Q: What does ML-r2SCAN+rVV10 give for BL ScTe2Se (remark: this method failed a lab check)?
A: The W_sep is 0.388 J/m^2.

Task: estimate the ML-DFT-r2SCAN result for largely disordered Ti3Sc/a-Al2O3 (remark: a learned potential made the glass).
Answer: unrelaxed Wad 4.66 J/m^2

Task: estimate the ML-DFT-r2SCAN result for a Nb3Rh/SiGe (001) stack.
Answer: interfacial energy σ 0.17 J/m^2

Q: What does ML-r2SCAN+rVV10 give for a-(ZrO2)0.448(HfO2)0.306(Al2O3)0.093(SiO2)0.153 (remark: a learned potential made the glass)?
A: The ρ is 5.89 g/cm^3.